Calculated results with some random noise added

Formula & Symmetry & System & Functional & Remark & Result \\
\hline
low quartz (SiO$_2$) & - & pair made of a Sn atom occupying a Si lattice site and a C atom occupying an O lattice site & approximate DFT-HSE06 & C_O–Sn_Si(+3) may not be converged; C_O–Sn_Si(+2) may not be converged; the host may rearrange around C_O–Sn_Si(+2) & trap depth E$_c$ − E$_t$ (+3/+2) 7.21 eV \\
cubic BAs & F-43m, No. 216 & pair made of interstitial H and a Be atom occupying a B lattice site & approximate DFT-HSE06 & - & trap level E$_t$ − E$_v$ (0/-2) 1.02 eV \\
ordered Hf$_{0.5}$Zr$_{0.5}$O$_2$ & Pc, No. 7 & pair made of a Ti atom occupying a Hf lattice site and a La atom occupying a Zr lattice site, an ordered alloy & approximate DFT-HSE06 & the host may rearrange around La_Zr–Ti_Hf(+1) & E$_{bind}$ ((La$_{Zr}$–Ti$_{Hf}$)$^{+1}$ from La$_{Zr}^{0}$ + Ti$_{Hf}^{+1}$, positive means attraction) 0.41 eV \\
beta-Ga$_2$O$_3$ & - & pair made of interstitial Li and a S atom occupying an O lattice site & approximate DFT-HSE06 & - & E$_{bind}$ ((S$_{O}$–Li$_{i}$)$^{+1}$ from S$_{O}^{0}$ + Li$_{i}^{+1}$, positive means attraction) -0.42 eV \\
wurtzite BeO & P6$_3$mc, No. 186 & pair made of the O vacancy and a B atom occupying a Be lattice site & approximate DFT-HSE06 & B_Be–v_O can rearrange into a lower defect & E$_{bind}$ (E$_F$ at the VBM, positive means attraction) -1.08 eV \\
monoclinic ZrO$_2$ & P2$_1$/c, No. 14 & migration of the Mg interstitial, doubly positive & approximate DFT-r2SCAN & - & migration barrier in all three dimensions 2.45 eV \\
monoclinic HfO$_2$ & - & pair made of a Ti atom occupying a Hf lattice site and a Si atom occupying a Hf lattice site & approximate DFT-HSE06 & - & trap level E$_t$ − E$_v$ (+1/0) -0.03 eV \\
α-Ge & - & pair made of a lattice vacancy and In at a substitutional site & approximate DFT-HSE06 & - & E$_{bind}$ (E$_F$ at the VBM, positive means attraction) 1.71 eV \\
diamond cubic Si & Fd-3m & Sb on Si's site next to Sb on Si's site & approximate DFT-HSE06 & - & E$_{bind}$ (neutral defects, positive means attraction) 0.03 eV \\
ZnTe & F-43m, No. 216 & pair made of interstitial H and the Zn vacancy & approximate DFT-HSE06 & v_Zn–H_i(-3) is lower with its parts further apart & E$_{bind}$ ((V$_{Zn}$–H$_{i}$)$^{-3}$ from V$_{Zn}^{-2}$ + H$_{i}^{-1}$, positive means attraction) -0.29 eV \\
wurtzite GaN & P63mc & Li on Ga's site next to Mn on Ga's site & approximate DFT-HSE06 & - & trap level E$_t$ − E$_v$ (+1/0) 0.3 eV \\
4H-SiC & P6$_3$mc, No. 186 & pair made of a S atom occupying a C lattice site and a S atom occupying a C lattice site & approximate DFT-HSE06 & - & trap depth E$_c$ − E$_t$ (+1/0) 0.44 eV \\
HfSiO$_4$ & I4$_1$/amd, No. 141 & pair made of the O vacancy and a F atom occupying an O lattice site & approximate DFT-HSE06 & - & trap level E$_t$ − E$_v$ (-2/-3) 6.21 eV \\
zinc-blende ZnS & F-43m, No. 216 & migration of the O interstitial, doubly negative & approximate DFT-r2SCAN & - & migration barrier in all three dimensions 1.7 eV \\
wurtzite ZnO & P63mc & Si on Zn's site next to interstitial H & approximate DFT-HSE06 & - & trap level E$_t$ − E$_v$ (+3/+1) 2.1 eV \\
2H-MoS$_2$ & - & pair made of the S vacancy and a C atom occupying a S lattice site & approximate DFT-HSE06 & - & E$_{bind}$ (E$_F$ at midgap, positive means attraction) 1.23 eV \\
zinc-blende InP & F-43m, No. 216 & migration of the Ge interstitial, doubly positive & approximate DFT-r2SCAN & - & migration barrier in all three dimensions 1.16 eV \\
2H-WS$_2$ & P6$_3$/mmc, No. 194 & pair made of a Mo atom occupying a W lattice site and a Cl atom occupying a S lattice site & approximate DFT-HSE06 & - & E$_{bind}$ ((Cl$_{S}$–Mo$_{W}$)$^{0}$ from Cl$_{S}^{0}$ + Mo$_{W}^{0}$, positive means attraction) 0.15 eV \\
rutile TiO$_2$ & - & pair made of a Nb atom occupying a Ti lattice site and an Al atom occupying a Ti lattice site & approximate DFT-HSE06 & sensitive to the host's soft mode & E$_{bind}$ ((Al$_{Ti}$–Nb$_{Ti}$)$^{+2}$ from Al$_{Ti}^{+1}$ + Nb$_{Ti}^{+1}$, positive means attraction) 0.47 eV \\
wurtzite AlN & P6$_3$mc, No. 186 & pair made of a C atom occupying a N lattice site and a C atom occupying a N lattice site & approximate DFT-HSE06 & C_N–C_N(+4) may not be converged & E$_{bind}$ ((C$_{N}$–C$_{N}$)$^{+4}$ from C$_{N}^{+1}$ + C$_{N}^{+3}$, positive means attraction) 3.81 eV \\
bixbyite In$_2$O$_3$ & - & pair made of a Hf atom occupying an In lattice site and a Ge atom occupying an In lattice site & approximate DFT-HSE06 & - & E$_{bind}$ (E$_F$ at the CBM, positive means attraction) -0.37 eV \\
α-quartz GeO$_2$ & P3$_1$21, No. 152 & migration of the F interstitial, singly positive & approximate DFT-r2SCAN & - & migration energy along [0 0 1] 1.38 eV \\
ordered crystalline InGaZnO$_4$ & P2/m, No. 10 & migration of the Mn interstitial, doubly positive, unpaired electrons: 5 & approximate DFT-HSE06 & In r2SCAN a form with the displaced host atom further from the guest, or the host further rearranged, lies up to 0.4 eV below the lowest compact form & migration energy along [0 1 0] 0.49 eV \\
beta-Si$_3$N$_4$ & - & pair made of a Mg atom occupying a Si lattice site and a B atom occupying a Si lattice site & approximate DFT-HSE06 & - & E$_{bind}$ (E$_F$ at midgap, positive means attraction) -1.47 eV \\
cuprite (Cu$_2$O) & - & pair made of a Na atom occupying a Cu lattice site and a Cl atom occupying an O lattice site & approximate DFT-HSE06 & Cl_O–Na_Cu(-1) has rearranged away from the named sites; the host may rearrange around Cl_O(-1) & E$_{bind}$ ((Cl$_{O}$–Na$_{Cu}$)$^{-1}$ from Cl$_{O}^{-1}$ + Na$_{Cu}^{0}$, positive means attraction) 0.03 eV \\
zircon-type ZrSiO$_4$ & I4$_1$/amd, No. 141 & migration of the Ar interstitial, net charge 0 & approximate DFT-r2SCAN & In r2SCAN a form with the displaced host atom further from the guest, or the host further rearranged, lies up to 0.2 eV below the lowest compact form & migration energy along [0 0 1] 0.24 eV \\
theta-Al$_2$O$_3$ & - & pair made of interstitial H and a F atom occupying an O lattice site & approximate DFT-HSE06 & - & E$_{bind}$ ((F$_{O}$–H$_{i}$)$^{0}$ from F$_{O}^{+1}$ + H$_{i}^{-1}$, positive means attraction) 0.42 eV \\
zinc-blende GaAs & F-43m, No. 216 & pair made of the As vacancy and an In atom occupying a Ga lattice site & approximate DFT-HSE06 & v_As can rearrange into a lower defect & E$_{bind}$ ((In$_{Ga}$–V$_{As}$)$^{-1}$ from In$_{Ga}^{0}$ + V$_{As}^{-1}$, positive means attraction) 0.64 eV \\
tetragonal SrTiO$_3$ & I4/mcm, No. 140 & pair made of a Na atom occupying a Sr lattice site and an Al atom occupying a Ti lattice site & approximate DFT-HSE06 & sensitive to the host's soft mode; the perfect host can distort, which the reference lacks; the host may rearrange around Al_Ti–Na_Sr(0) & trap depth E$_c$ − E$_t$ (0/-2) 2.16 eV \\
sinoite (Si$_2$N$_2$O) & - & pair made of a P atom occupying a Si lattice site and a B atom occupying a Si lattice site & approximate DFT-HSE06 & some electrons of B_Si–P_Si(-4) may be the host's own; B_Si–P_Si(-4) may not be converged; the host may rearrange around B_Si–P_Si(-4) & trap depth E$_c$ − E$_t$ (-2/-4) 0.42 eV \\
h-BN & - & pair made of the B vacancy and a Be atom occupying a B lattice site & approximate DFT-HSE06 & Be_B–v_B(-4) may not be converged; Be_B–v_B can rearrange into a lower defect; v_B(-3) may not be converged; v_B can rearrange into a lower defect & E$_{bind}$ (E$_F$ at the CBM, positive means attraction) -1.67 eV \\
C & Fd-3m, No. 227 & pair made of S at a substitutional site and B at a substitutional site & approximate DFT-HSE06 & - & trap depth E$_c$ − E$_t$ (0/-1) 0.36 eV \\